NNa₂PtW (P4/mmm) | ML-r²SCAN | plasma energy: 5.20 eV
NiPt₆Sc (Fm-3m) | ML-r²SCAN | plasma energy: 4.83 eV
AuCuHf (I4mm) | ML-r²SCAN | plasma energy: 3.28 eV
Au₃La₆Pd₃Pt₈Zn₈ (Immm) | ML-r²SCAN | plasma energy: 3.19 eV
Co2Ni2Ir5 (C2/m) | ML-r²SCAN | plasma energy: 3.95 eV
Ge₅Mn₁₂ (C2/m) | ML-r²SCAN | plasma energy: 1.95 eV
Ge₂PdSnY (I-4m2) | ML-r²SCAN | plasma energy: 4.25 eV
Ca₁₅Pd₈Rh₁₂Si₂₀ (P3m1) | ML-r²SCAN | plasma energy: 2.74 eV
Au₉BiSr₂ (R3m) | ML-r²SCAN | plasma energy: 3.13 eV
ORuTi₂ (P4/mmm) | ML-r2SCAN, from the Fermi surface | average unscreened plasma frequency: 5.05 eV
Ir₂La₆PdPt (R3) | ML-r²SCAN | plasma energy: 2.18 eV
CuSb₃Sr (I-4m2) | ML-r2SCAN+rVV10 | plasma energy: 4.78 eV
Au₂In₃RhY₃ (P-62m) | ML-r²SCAN | plasma energy: 3.69 eV
CaMg₂Mo (Pmmn) | ML-r²SCAN | plasma energy: 3.30 eV
CaCrN₂ (R-3m) | ML-r²SCAN | plasma energy: 2.38 eV
P₁₀Pd₃Pt₂₁ (I4/m) | ML-r²SCAN | plasma energy: 2.92 eV
CrGe₂La₆ (I-42m) | ML-r²SCAN | plasma energy: 1.54 eV
AsBaInPd₂ (I4/mmm) | ML-r²SCAN | plasma energy: 4.22 eV
BiGa₃La₂Pt₄ (P-4m2) | ML-r²SCAN | plasma energy: 3.95 eV
Zr4In3MoN2 (P-3m1) | ML-r²SCAN | plasma energy: 2.94 eV
Ag₂Al₁₅Pd₆SnY₈ (P3m1) | ML-r²SCAN | plasma energy: 2.86 eV
Al₂As₃Sn₄Te₉Y₁₈ (P-3m1) | ML-r²SCAN | plasma energy: 2.11 eV
Pr5Hf3Si3Au3 (Cmmm) | ML-r²SCAN | plasma energy: 2.18 eV
FeZn₂Zr₃ (Cmmm) | ML-r²SCAN | plasma energy: 2.57 eV